Approximate values from a learned model for real and hypothetical materials:

With ML-r²SCAN with HSE06 band edges, we obtain for the C interstitial in hexagonal CuLa₃S₇Si [P6₃] (growth conditions giving the lowest defect formation energy) (remark: further charges may be stable) a midgap formation energy of 3.53 eV.

With ML-r²SCAN+rVV10 with HSE06 band edges, we obtain for a S vacancy in monoclinic ZrS₃ (zirconium trisulfide) [P2₁/m] (growth conditions giving the lowest defect formation energy) (remark: further charges may be stable) a midgap formation energy of 0.30 eV.

Calculations on the H interstitial in cubic AsRhTe [P2₁3] with an ML model of the study of a defect (r²SCAN+rVV10, against HSE06's band edges) (remark: further charges may be stable) yield a defect formation energy for a midgap Fermi level, minimized over the allowed atomic chemical potentials of 1.39 eV.

With an ML model of the study of a defect (r²SCAN+rVV10, against HSE06's band edges), we obtain for a Ge substitutional on As in monoclinic As₄S₅ (tetraarsenic pentasulfide) [P2₁/m] (remark: further charges may be stable) a defect formation energy for a midgap Fermi level, minimized over the allowed atomic chemical potentials of 0.93 eV.